Estimated by a model fitted to DFT

* CrB(021) [Cmcm]/GeO2(10-10) [P3121] junction: ML-estimated r²SCAN+rVV10 (remark: this method failed a lab check: work of separation) separation work 3.92 J/m^2
* P4/mmm MnPt(101) on Fd-3m Si(100): ML-estimated r²SCAN+rVV10 (remark: this method failed a lab check: work of separation) separation work 2.82 J/m^2
* CoSi2(110) [Fm-3m]/CoSn(0001) [P6/mmm] junction: ML-estimated r²SCAN+rVV10 separation work 4.04 J/m^2
* Im-3m Cs(111) on P63/mmc Mg(0001): ML-estimated r²SCAN+rVV10 separation work 0.44 J/m^2
* GaN(110) [F-43m]/MgSb2O6(100) [P42/mnm] junction: ML-estimated r²SCAN+rVV10 separation work 3.47 J/m^2
* Rh(110) [Fm-3m]/Au(100) [Fm-3m] junction: ML-estimated r²SCAN+rVV10 separation work 3.27 J/m^2
* Fm-3m Au(111) on I-42m Cu2CdSnS4(103): ML-estimated r²SCAN+rVV10 (remark: this method failed a lab check: work of separation) separation work 0.89 J/m^2
* ScNiSb(110) [F-43m]/As2Se3(010) [P21/c] junction: ML-estimated r²SCAN+rVV10 separation work 1.21 J/m^2
* Ge(111) [Fd-3m]/LaOF(101) [P4/nmm] junction: ML-estimated r²SCAN+rVV10 separation work 1.21 J/m^2
* Ni2Si(100) [Pnma]/TeO2(110) [P41212] junction: ML-estimated r²SCAN+rVV10 (remark: this method failed a lab check: work of separation) separation work 1.62 J/m^2
* Li(110)/tungsten carbide-structured TaN(10−10): ML-estimated r²SCAN+rVV10 (remark: this method has passed no lab check, and failed one on pairs that react) ideal work of separation (W_sep) 2.1 J/m^2
* Cmcm Sr3Sn2O7(100) on P21/m Bi2In4S9(001): ML-estimated r²SCAN+rVV10 separation work 0.66 J/m^2
* Sb(0001) [R-3m]/CdSe(11-20) [P63mc] junction: ML-estimated r²SCAN+rVV10 (remark: this method failed a lab check: work of separation) separation work 0.27 J/m^2
* Al3Sc(111)/MgCO3(10−14): ML-estimated r²SCAN+rVV10 (remark: this method failed a lab check: a work of adhesion's change between two substrates) ideal work of separation (W_sep) 0.5 J/m^2
* P63/mmc Cr2AlC(0001) on Pm-3n Mo3Ga(100): ML-estimated r²SCAN+rVV10 separation work 5.19 J/m^2
* ZnTe(100) [F-43m]/CaHCl(001) [P4/nmm] junction: ML-estimated r²SCAN+rVV10 separation work 0.17 J/m^2